Surrogate-model predictions

monoclinic HfO2 in P2_1/c, Zr–Nb complex (ZrHf–NbHf) | estimated HSE06 (remark: shallow levels aren't counted) | (0/1-) thermodynamic transition level below the conduction band edge: 1.19 eV
baddeleyite (ZrO2), Zn–Sr complex (ZnZr–SrZr) | ML-HSE06 (remark: shallow levels aren't counted) | (0/1-) thermodynamic transition level below the conduction band edge: 4.1 eV
cubic GaAs, vacancy–Se complex (VGa–SeAs) | ML-estimated HSE06 (remark: shallow levels aren't counted) | (0/1-) thermodynamic transition level below the conduction band edge: 1.12 eV
alpha-Al2O3 in R-3c, Si on Al's site next to W on Al's site | ML-HSE06 (remark: shallow levels aren't counted) | (2+/1+) thermodynamic transition level below the conduction band edge: 3.32 eV
3C-SiC, Co–Al complex (CoSi–AlSi) | ML-estimated HSE06 (remark: shallow levels aren't counted) | (0/1-) thermodynamic transition level below the conduction band edge: 1.05 eV